Surrogate-model predictions for real and hypothetical materials (not simulated directly)

When KNpTaO6 [Imma] is calculated with ML-r²SCANh (remark: without LO-TO splitting), the highest Γ-point phonon frequency is 923 cm^-1. When Ba7Y8ZnAg8Te24 [P-3] is calculated with an ML model of an optimally tuned hybrid with spin-orbit coupling, the estimated E_gap is 1.56 eV. We ran ML-DFT-r2SCAN on a neutral Al monovacancy (V_Al) in Al9Fe20Si5Au6 [P-1] (Al-rich) and found that its energy of formation is 1.62 eV. When the ScNiGa2/Ge(001) interface is calculated with ML-DFT-r2SCAN, the interfacial energy σ is 0.62 J m⁻². We ran ML-DFT-r2SCAN on a (11-20)-oriented surface of NiGa35N36 [P3m1] and found that its surface formation energy is 1.95 J m⁻². When a (10-14)-oriented surface of Sr2Mg2As2Se [R-3m] is calculated with ML-DFT-r2SCAN, the surface formation energy is 0.53 J m⁻². We ran ML-r²SCAN with HSE06 band edges on S at the O position (S_O) in cubic dysprosium oxide (remark: further charges may be stable; 4f levels left out) and found that its ε(0/−1) − E_v is 5.20 eV. When Mn migration by the vacancy mechanism in MnSe [Fm-3m] (charge: 2, path: the easiest) is calculated with ML-HSE06 on a learned potential's paths, the E_m is 0.81 eV. When non-crystalline SiWBZrOx (Si:W:B:Zr = 69:14:11:6) is calculated with ML-r²SCAN+rVV10 (remark: a learned potential made the glass), the material density is 2.98 g cm⁻³. When a (010)-oriented surface of Cu3O2 [Cmmm] (from the bulk band edges) is calculated with ML-DFT-r2SCAN, the VBM depth below vacuum is 5.27 eV. We ran ML-DD-RSH-CAM on N at the C position (N_C) in LiB6C [Cmce] (remark: further charges may be stable) and found that its ε(+1/0) − E_v is 1.92 eV. We ran ML-r²SCAN with HSE06 band edges on antisite Mg on the Se sublattice (Mg_Se) in MgSe (magnesium selenide) [F-43m] (remark: further charges may be stable) and found that its ε(+1/0) − E_v is 2.68 eV.